Learned estimates of DFT results for real and hypothetical materials (not calculations).

SrGeTeO6 in P312, C on O's site, in the growth that favours it most by ML-r²SCAN with HSE06 band edges (remark: further charges may be stable) => energy of formation for net charge 0 with the electron chemical potential at the VBM 6.69 eV
Sr2Zn2As3 in C2/m, Sn on As's site, in the growth that favours it most by ML-r²SCAN with HSE06 band edges (remark: further charges may be stable) => energy of formation for net charge 0 with the electron chemical potential at the VBM 1.52 eV
ordered Mg0.5Cd0.25Zn0.25S in I-42m, Al_Mg center, in the growth that favours it most by ML-r²SCAN with HSE06 band edges (remark: further charges may be stable) => energy of formation for net charge 0 with the electron chemical potential at the VBM 1.12 eV
RbPO in P2_1/c, F_O center, in the growth that favours it most by ML-r²SCAN with HSE06 band edges (remark: further charges may be stable) => energy of formation for net charge 0 with the electron chemical potential at the VBM 1.50 eV
AuZn2GaTe4 in I-42m, Zr_Ga center, in the growth that favours it most by ML-r²SCAN+rVV10 with HSE06 band edges (remark: further charges may be stable) => energy of formation for net charge 0 with the electron chemical potential at the VBM 1.94 eV
Tl2SiTe3 in Pnma, Te vacancy, in the growth that favours it most by ML-r²SCAN with HSE06 band edges (remark: further charges may be stable) => energy of formation for net charge 0 with the electron chemical potential at the VBM 1.17 eV
CaBeO2 in Pna21, Ga on Be's site, in the growth that favours it most by ML-r²SCAN with HSE06 band edges (remark: further charges may be stable) => energy of formation for net charge 0 with the electron chemical potential at the VBM 2.15 eV
Si2NiRh in I4_1/amd, Va_Rh center, in the growth that favours it most by ML-r²SCAN with HSE06 band edges (remark: further charges may be stable) => energy of formation for net charge 0 with the electron chemical potential at the VBM 2.06 eV
ordered CaZn4Te3.75S1.25 in P-3m1, Va_Ca center, in the growth that favours it most by ML-r²SCAN with HSE06 band edges (remark: further charges may be stable) => energy of formation for net charge 0 with the electron chemical potential at the VBM 1.40 eV
Mg4BeO5 in I-4m2, Be_Mg center, in the growth that favours it most by ML-r²SCAN with HSE06 band edges (remark: further charges may be stable) => energy of formation for net charge 0 with the electron chemical potential at the VBM 0.42 eV
ordered In0.5Al0.5Sb in R3m, Sb_Al center, in the growth that favours it most by ML-r²SCAN+rVV10 with HSE06 band edges (remark: further charges may be stable) => energy of formation for net charge 0 with the electron chemical potential at the VBM 1.46 eV
Ba3Al4O9 in P-1, Ga_Al center, in the growth that favours it most by ML-r²SCAN with HSE06 band edges (remark: further charges may be stable) => energy of formation for net charge 0 with the electron chemical potential at the VBM 0.14 eV
ordered ZnTe0.75Se0.25 in P-43m, Al_Zn center, in the growth that favours it most by ML-r²SCAN+rVV10 with HSE06 band edges (remark: further charges may be stable) => energy of formation for net charge 0 with the electron chemical potential at the VBM 1.24 eV
GaAl2Sb3 in Cc, Si_Ga center, in the growth that favours it most by ML-r²SCAN with HSE06 band edges (remark: further charges may be stable) => energy of formation for net charge 0 with the electron chemical potential at the VBM 1.56 eV
LiInS2 in Pna2_1, Li_i center, in the growth that favours it most by ML-r²SCAN with HSE06 band edges (remark: further charges may be stable) => energy of formation for net charge 0 with the electron chemical potential at the VBM 1.44 eV
ordered Zn0.125Cd0.875Te in F-43m, Cd_Te center, in the growth that favours it most by ML-r²SCAN+rVV10 with HSE06 band edges (remark: further charges may be stable) => energy of formation for net charge 0 with the electron chemical potential at the VBM 2.10 eV